Estimates for ideal, clean interfaces

With ML-r2SCAN+rVV10, we obtain for YPd₃(110)/HgCdTe₂(100) [zincblende (110)] (remark: this method failed a lab check: work of separation) a work of separation (WoS) of 1.87 J/m2.
Calculations on MgWO₄(010)/Sr₄As₂O(001) with ML-r2SCAN+rVV10 yield a work of separation (WoS) of 1.04 J/m2.